Estimated by a model fitted to DFT

We ran surrogate HSE06 on the F_O-Zn_Si complex in HfSiO4 (space group I41/amd) (remark: shallow levels aren't counted) and found that its E(+2/+1) − E_VBM is 0.16 eV.

When the Lu_Hf-V_Hf complex in monoclinic HfO2 is calculated with ML-predicted HSE06 (remark: shallow levels aren't counted), the location of ε(-3/-5) above the valence band edge is 2.39 eV.

When a complex of Li replacing a Si atom and Sn substituting for Si in alpha-quartz SiO2 is calculated with estimated HSE06 (remark: shallow levels aren't counted), the +1/0 level relative to the VBM is 1.73 eV.

When Be at an In site paired with a Co_i interstitial in c-In2O3 is calculated with estimated HSE06 (remark: shallow levels aren't counted), the +2/+1 level relative to the VBM is 1.27 eV.

When antimony in place of one carbon atom next to a fluorine interstitial in 3C-SiC (space group F-43m) is calculated with ML-predicted HSE06 (remark: shallow levels aren't counted), the +2/0 thermodynamic level (from VBM) is 0.33 eV.

When a nearest-neighbor pair of interstitial K and a Cl atom at an interstitial site in 2H-AlN is calculated with ML-estimated HSE06 (remark: shallow levels aren't counted), the +2/+1 charge-state transition energy above the VBM is 2.58 eV.

We ran ML-predicted HSE06 on the first-neighbour pair formed by the Zn-on-Ge substitution and the Ge monovacancy in germanium (remark: shallow levels aren't counted) and found that its energy of the -1/-2 transition above the valence band top is 0.29 eV.

We ran ML-HSE06 on the nearest-neighbour configuration of Y at a site normally held by Ca and a single Ag atom replacing Ca in fluorite CaF2 (remark: shallow levels aren't counted) and found that its energy of the +2/+1 transition above the valence band top is 0.83 eV.

We ran ML-HSE06 on Ga at a site normally held by P as a nearest neighbour of an interstitial N atom in zinc-blende InP (remark: shallow levels aren't counted) and found that its transition level for 0/-1 relative to the VBM is 0.82 eV.

We ran surrogate HSE06 on Hf substituting for Al and In at a site normally held by Al side by side in α-Al2O3 (remark: shallow levels aren't counted) and found that its transition level above valence band (+1/-1) is 6.41 eV.

We ran ML-estimated HSE06 on Y on Mg's site next to interstitial Be in MgO (space group Fm-3m) (remark: shallow levels aren't counted) and found that its transition level above valence band (0/-1) is 6.49 eV.

When Ga on Zr's site next to S on O's site in monoclinic ZrO2 (space group P21/c) is calculated with surrogate HSE06 (remark: shallow levels aren't counted), the location of ε(+5/+3) above the valence band edge is 1.04 eV.

We ran ML-estimated HSE06 on one Be atom in place of a host Sc atom immediately neighbouring Ti substituting for Sc in C-type Sc2O3 (remark: shallow levels aren't counted) and found that its +2/+1 thermodynamic level (from VBM) is 0.65 eV.

We ran ML-HSE06 on Ba occupying one Ge site and the Ge vacancy on neighbouring sites in quartz-type GeO2 (remark: shallow levels aren't counted) and found that its position of the 0/-1 level above the VBM is 2.81 eV.

When the first-neighbour pair formed by the Na_Zn substitutional defect and one Mg atom in place of a host Zn atom in zinc-blende ZnS is calculated with estimated HSE06 (remark: shallow levels aren't counted), the 0/-1 level, VBM-referenced is 0.08 eV.

When C at an interstitial site as a nearest neighbour of one P atom in place of a host Si atom in SiGe, ordered as zinc blende (the real alloy is random) is calculated with ML-estimated HSE06 (remark: shallow levels aren't counted), the ε(0/-1) referenced to the valence band edge is 0.63 eV.

We ran surrogate HSE06 on the nearest-neighbour pair of a single Ge atom replacing Zn and Ta at a site normally held by Zn in InGaZnO4 (space group P2/m) (an ordered alloy) (remark: shallow levels aren't counted) and found that its position of the +3/+2 level above the VBM is 2.9 eV.

We ran ML-predicted HSE06 on Br on N's site next to Ta on B's site in bulk hexagonal BN (remark: shallow levels aren't counted) and found that its +2/+1 charge-state transition energy above the VBM is 2.41 eV.

When the Br_As-Zr_B complex in cubic BAs (space group F-43m) is calculated with ML-estimated HSE06 (remark: shallow levels aren't counted), the +1/0 thermodynamic level (from VBM) is 1.68 eV.

We ran surrogate HSE06 on Sc on La's site next to Zr on Al's site in rhombohedral LaAlO3 (space group R-3c) (remark: shallow levels aren't counted) and found that its transition level above valence band (+2/+1) is 0.11 eV.

When one Pt atom in place of a host C atom and S substituting for C side by side in diamond (C) is calculated with ML-HSE06 (remark: shallow levels aren't counted), the thermodynamic charge transition level (+2/+1) from the valence band is 0.6 eV.

When the first-neighbour pair formed by one C atom in an interstitial position and Nb occupying one Ga site in zinc-blende GaAs is calculated with surrogate HSE06 (remark: shallow levels aren't counted), the energy of the 0/-1 transition above the valence band top is 1.12 eV.

We ran ML-estimated HSE06 on Al on Zn's site next to W on Zn's site in zinc-blende ZnSe (space group F-43m) (remark: shallow levels aren't counted) and found that its ε(+3/+2) − E_V is 0.77 eV.

When a Zn atom occupying a Sn site beside Ge replacing a Sn atom in rutile SnO2 (space group P42/mnm) is calculated with ML-HSE06 (remark: shallow levels aren't counted), the transition level above valence band (0/-1) is 0.98 eV.

When the Be-on-Ga substitution with the N interstitial as its nearest neighbour in hexagonal GaN is calculated with estimated HSE06 (remark: shallow levels aren't counted), the +1/0 ionization level above the VBM is 1.03 eV.

We ran estimated HSE06 on the nearest-neighbour pair of La at a site normally held by Hf and a single Se atom replacing O in Hf0.5Zr0.5O2 in hafnia's polar orthorhombic form, with Hf and Zr in alternate (001) planes (remark: shallow levels aren't counted) and found that its transition level above valence band (+5/+3) is 0.91 eV.

We ran ML-estimated HSE06 on a nearest-neighbor pair of a Mn_Ga substitution and C at an O site in monoclinic Ga2O3 (remark: shallow levels aren't counted) and found that its energy of the +4/+3 transition above the valence band top is 1.64 eV.

We ran ML-HSE06 on a nearest-neighbor pair of a Zr vacancy and a La atom occupying a Zr site in zircon (ZrSiO4) (remark: shallow levels aren't counted) and found that its ε(-3/-5) − E_V is 2.48 eV.

When a single Se atom replacing O paired with the Be vacancy at nearest-neighbour distance in bromellite (BeO) is calculated with ML-HSE06 (remark: shallow levels aren't counted), the -1/-2 ionization level above the VBM is 4.32 eV.

When P at a site normally held by O and the Na_Zn substitutional defect on neighbouring sites in wurtzite ZnO is calculated with surrogate HSE06 (remark: shallow levels aren't counted), the energy of the +6/+5 transition above the valence band top is 0.07 eV.

When C on S's site next to interstitial Ni in bulk 2H-WS2 is calculated with surrogate HSE06 (remark: shallow levels aren't counted), the ε(0/-1) − E_V is 0.98 eV.

When the Fe_La-O_i complex in hexagonal La2O3 (space group P-3m1) is calculated with ML-predicted HSE06 (remark: shallow levels aren't counted), the transition level above valence band (+2/+1) is 0.76 eV.